- NbKrF7 [P21/c, monoclinic]: ML-r²SCAN+rVV10 mean electron mass 14.2 electron masses
- amorphous Al39Zr36Ta25 oxide: ML-DFT (r2SCAN) (remark: a learned potential made the glass) static dielectric constant 16.4
- Ni4B3 on top of ZnO (10-10): ML-DFT (r2SCAN) interface energy 1.42 J/m²
- Au2RbPO4 [P-1, triclinic]: ML-r²SCAN and HSE06 static permittivity 6.15